compound & symmetry & method & result \\
\hline
Cs2Bi2SnS6 & C2/m & ML-r2SCAN+rVV10 & hole mass 1.15 m_e \\
InSiSe & R$\bar{3}$m & ML-r2SCAN+rVV10 & hole mass 0.34 m_e \\
Mg$_{12}$Ti$_{3}$Mn$_{4}$O$_{21}$ & C2/c & ML-DFT-r2SCAN & hole mass 10.6 m_e \\
Rb$_{2}$Th$_{6}$O$_{13}$ & C2/m & ML-DFT-r2SCAN & hole mass 4.8 m_e \\
FeGeSe & P2$_{1}$/c & ML-DFT-r2SCAN & hole mass 3.3 m_e \\
Na6Ce2Mn3Cl20 & Fd-3m & ML-r2SCAN+U+rVV10 & hole mass 7.5 m_e \\
C7H6N2O2S & Pna21 & ML-r2SCAN+rVV10 & hole mass 6.5 m_e \\
Li$_{4}$MgZr$_{3}$N$_{6}$ & R$\bar{3}$m & ML-DFT-r2SCAN & hole mass 0.81 m_e \\
C$_{28}$H$_{36}$N$_{2}$ & P$\bar{1}$ & ML-r2SCAN+rVV10 & hole mass 7.4 m_e \\
Mg$_{31}$Sn$_{3}$HgTe$_{2}$Se$_{32}$ & C2/m & ML-r2SCAN+rVV10 & hole mass 0.90 m_e \\
magnesium fluoride (MgF$_{2}$) & P4$_{2}$/mnm & ML-r2SCAN+rVV10, averaged at 300 K & mean hole mass 3.9 mₑ \\
Bi2Sn2Te5 & P-3m1 & ML-r2SCAN+rVV10, averaged at 300 K & mean hole mass 0.215 mₑ \\
C$_{10}$H$_{6}$N$_{4}$O$_{5}$Zn & P$\bar{1}$ & ML-r2SCAN+rVV10 & hole mass 9.8 m_e \\
Sr2GeSiN4 & I-4 & ML-HSE06 with spin-orbit coupling where it matters, averaged at 300 K, over all directions & mean hole mass in HSE06 1.37 mₑ \\
RbAgCdS$_{2}$ & Cmme & ML-r2SCAN+rVV10 & hole mass 0.89 m_e \\
MnTiN$_{2}$ & Pna2$_{1}$ & ML-DFT-r2SCAN & hole mass 2.78 m_e \\